# Properties predicted by machine learning for materials that may not exist (not simulated directly)

AgCuMgSiTe<sub>4</sub> (I-4, #82), substitutional Pm impurity at the Ag site (PmAg), growth conditions most conducive to defect formation by ML-r2SCAN+rVV10 with HSE06 band edges (remark: further charges may be stable) => formation energy with the Fermi level at midgap 3.12 eV
amorphous Ti76Hf18Mg6 oxide by ML-r2SCAN+rVV10 (remark: a learned potential made the glass) => Young's modulus (Y) 129 GPa
junction between CaSnO<sub>3</sub> and SrHfO<sub>3</sub>, pseudomorphic on PbHfO<sub>3</sub>(001) by an ML model of a dielectric-dependent hybrid with spin–orbit coupling (remark: this method failed a lab check) => conduction-band edge of the second layer above that of the first layer 2.23 eV
Th2SiGe3Te12 (Cmc21) by ML-DD-r2SCANH with spin-orbit coupling => predicted band gap E<sub>g</sub> 1.00 eV
Mn-Pd-Bi compound MnPd<sub>8</sub>Bi<sub>2</sub> (Immm, #71) by ML-DFT (r2SCAN) => bare plasma frequency ω<sub>pl</sub> 3.72 eV
SrZn<sub>3</sub>O<sub>4</sub> (strontium zinc oxide) (Pmn2<sub>1</sub>, #31), interstitial Sr (Sr<sub>i</sub>) by ML-r2SCAN with HSE06 band edges (remark: further charges may be stable) => E(1+/0) - E<sub>VBM</sub> 2.91 eV
Fe(110) on HfO2(210) (polar orthorhombic hafnia structure) by ML-r2SCAN+rVV10 with HSE06 band edges => Φ<sub>Bn</sub> 2.33 eV
Cs3SmP2PdS9 (C2, No. 5) by ML-DFT (r2SCAN) => bulk elastic modulus 17.1 GPa